Properties predicted by machine learning for possibly hypothetical materials (not calculations).

AgZn$_{2}$F$_{5}$ (space group C2/m) by ML-r2SCAN => electron effective mass m* 0.47 m_e
Ca6AsP2Cl3 (space group C2/m) by ML-r²SCAN+rVV10 => electron effective mass m* 0.49 m_e
CsK$_{3}$Br$_{4}$ (space group Cmmm) by ML-r²SCAN+rVV10 => electron effective mass m* 0.38 m_e
Zn2CrSeO6 (space group P-1) by ML-r²SCAN+U => electron effective mass m* 1.45 m_e
NaInNb$_{2}$O$_{7}$ (space group P2$_{1}$/c) by ML-r2SCAN => electron effective mass m* 1.89 m_e
NiSn$_{2}$Te$_{2}$O$_{10}$ (space group P-1) by ML-r²SCAN+U => electron effective mass m* 0.44 m_e
C$_{6}$H$_{9}$Br$_{3}$N$_{2}$O$_{5}$Si (space group P-1) by ML-r²SCAN+rVV10 => electron effective mass m* 8.3 m_e
LiBiMgF6 (space group P-31c) by ML-r2SCAN => electron effective mass m* 1.09 m_e
Fe$_{2}$ZrO$_{5}$ (space group P3m1) by ML-r2SCAN => electron effective mass m* 9.4 m_e
Cr$_{2}$SnGeO$_{8}$ (space group C2/m) by ML-r²SCAN+U => electron effective mass m* 2.58 m_e
TlErSe$_{2}$ (space group R-3m) by ML-r²SCAN+rVV10 => electron effective mass m* 0.77 m_e
Li$_{2}$FeH$_{2}$F$_{8}$ (space group C2/m) by ML-r²SCAN+U => electron effective mass m* 11.4 m_e